ML-r2SCAN+rVV10 with HSE06 band edges gives a copper(001)/gallium oxide (01−12) (corundum type) stack a φBn of 1.34 eV.
ML-r2SCAN+rVV10 with HSE06 band edges gives a tantalum(110)/Ti-terminated orthorhombic perovskite-type calcium titanate (010) stack a φBn of 0.28 eV.
ML-r2SCAN+rVV10 with HSE06 band edges predicts that an iridium(111)/spinel-type zinc aluminate (001) stack has a φBn of 3.15 eV.
ML-r2SCAN+rVV10 with HSE06 band edges gives a copper(001)/rock salt-type barium oxide (110) stack a φBn of 0.76 eV.
ML-r2SCAN+rVV10 with HSE06 band edges gives a CuPd(110)/spinel-type magnesium aluminate (001) stack a φBn of 3.58 eV.
ML-r2SCAN+rVV10 with HSE06 band edges predicts that a titanium nitride (001)/lithium niobate-type lithium tantalate (10−10) stack has a φBn of 0.69 eV.
ML-r2SCAN+rVV10 with HSE06 band edges predicts that a CuPd(110)/Mg-terminated cubic perovskite-type potassium magnesium fluoride (001) stack has a φBn of 4.93 eV.
ML-r2SCAN+rVV10 with HSE06 band edges predicts that a CuPd(110)/silicon nitride (10−10) (α-silicon nitride type) stack has a φBn of 4.29 eV.
ML-r2SCAN+rVV10 with HSE06 band edges predicts that a nickel(001)/SrO-terminated cubic perovskite-type strontium titanate (001) stack has a φBn of 0.80 eV.
ML-r2SCAN+rVV10 with HSE06 band edges gives a tantalum(110)/Pb-terminated tetragonal perovskite-type lead titanate (100) stack a φBn of 0.49 eV.
ML-r2SCAN+rVV10 with HSE06 band edges gives a cerium(001)/zircon-type yttrium orthovanadate (100) stack a φBn of 0.23 eV.
ML-r2SCAN+rVV10 with HSE06 band edges predicts that an iridium(001)/X1 oxyorthosilicate-type lanthanum oxyorthosilicate (100) stack has a φBn of 3.29 eV.
ML-r2SCAN+rVV10 with HSE06 band edges predicts that Y(0001) on Sr-ended SrSnO3(010) (orthorhombic perovskite structure) has a φBn of -0.24 eV.
ML-r2SCAN+rVV10 with HSE06 band edges gives Zn(0001) on WO3(−101) (monoclinic tungsten trioxide structure) a φBn of 0.11 eV.
ML-r2SCAN+rVV10 with HSE06 band edges gives a scandium trialuminide (111)/Sr-terminated orthorhombic perovskite-type strontium hafnate (010) stack a φBn of 1.60 eV.
ML-r2SCAN+rVV10 with HSE06 band edges predicts that a cobalt(0001)/baryte-type barium sulfate (001) stack has a φBn of 4.04 eV.